Surrogate-model predictions

quartz-type GeO2, complex of substitutional Y on the Ge site and Ag substituting for Ge at nearest-neighbour separation by ML-predicted HSE06 => binding energy of the complex formed via Ag_Ge(-1) + Y_Ge(-1) → Ag_Ge–Y_Ge(-2) 0.39 eV
AlN, Si atom at an interstitial site with charge -2, wurtzite by estimated HSE06 => rate-limiting migration barrier 1.42 eV
ZnS, Sn(Zn) diffusing via V(Zn) in charge state -2, zinc-blende by ML-estimated r2SCAN => migration barrier 1.59 eV
wurtzite ZnO [P63mc], B at a Zn site paired with a F_i interstitial by surrogate HSE06 (remark: shallow levels aren't counted) => position of the +1/0 level above the VBM 0.4 eV
cubic GaAs, one Ti atom in place of a host Ga atom adjacent to N at a site normally held by As by ML-predicted HSE06 (remark: shallow levels aren't counted) => E(+1/0) − E_VBM 0.4 eV
zinc-blende GaSb, Hf interstitial with charge 0 by ML-r2SCAN => hopping barrier for long-range diffusion 1.52 eV
rutile SnO2 [P42/mnm], In on Sn's site next to interstitial Li by estimated HSE06 => binding energy (positive if they attract) (In_Sn(-1) + Li_i(+1) → In_Sn–Li_i(0)) 0.58 eV
tetragonal SrTiO3, interstitial Ti atom and an extra Co atom between lattice sites side by side by ML-predicted HSE06 (remark: shallow levels aren't counted) => transition level above valence band (+3/+2) 3.29 eV